Estimates, from a fitted model

Columns: ML-estimated lattice thermal conductivity [W/(m K)]; ML-estimated formation enthalpy [eV atom⁻¹]; ML-estimated melting point [kelvin]; ML-estimated volume per atom [Å³]; ML-estimated highest phonon frequency [wavenumbers]
Tb₅(GeSb)₂ (Cmce) 2.1 -1.10 1910 26.2 210
Sb3Os0.5Ru0.5 2.6 -0.19 1278 23.4 240
terbium cobalt arsenide TbCoAs₂ 4.9 -0.91 1647 18.11 260
Yb0.9024Eu0.0376Fe4Sb12.07 1.2 -0.20 1148 22.2 260
Ag₂CdSiSe₄ 0.41 -0.43 1115 25.0 430
lithium mercury sulfide Li₂Hg₃S₄ 0.77 -0.65 1005 21.3 390
tantalum cobalt nickel antimonide Ta₀.₈₁Co₀.₉Ni₀.₁Sb 2.5 -0.31 1585 17.43 290
sodium aluminum cadmium selenide NaAlCd₂Se₄ (I-42m) 2.3 -0.94 1214 26.7 360
CaRbFe4P4 6.1 -0.68 1546 17.22 420
aluminum indium phosphide Al₀.₀₉In₀.₉₁P 29 -0.38 1272 24.9 380
rubidium tin arsenide RbSnAs 1.9 -0.45 930 33.2 210
rubidium iron selenide Rb₂FeSe₂ 1.1 -1.06 1068 32.0 260
osmium nickel arsenide Os₀.₈₅Ni₀.₁₅As 5.7 -0.13 1591 15.26 310
strontium barium iron antimonide Sr₀.₉₂₁₂Ba₀.₀₅₈₈Fe₄Sb₁₂.₀₈ 1.7 -0.20 1149 22.8 240
Cu₀.₀₁Bi₁.₈Tl₀.₂Te₂Se (R-3m) 0.69 -0.24 875 32.2 150
europium strontium iron antimonide Eu₀.₀₄₇Sr₀.₈₉₃Fe₄Sb₁₂.₀₈ 1.7 -0.19 1141 22.8 250
TbGe₂Pd₂ (I4/mmm) 3.9 -0.83 1659 17.98 260
indium tantalum sulfide InTa₂S 6.1 -0.55 1734 18.07 390
tantalum tungsten cobalt antimonide Ta₀.₇₄₅₂W₀.₀₆₄₈CoSb 2.7 -0.30 1588 17.72 290
indium titanium selenide In₂TiSe₄ 1.4 -0.83 1115 25.4 310
LuCuO (F-43m) 6.0 -1.95 1813 14.47 460
Li₂Sm₂Co₂Ge₃O₁₂ 3.3 -2.39 1572 11.58 860
rubidium sodium niobium selenide Rb₂NaNbSe₄ 0.55 -1.21 1015 33.3 320
As₂Au 2.5 -0.02 893 20.1 220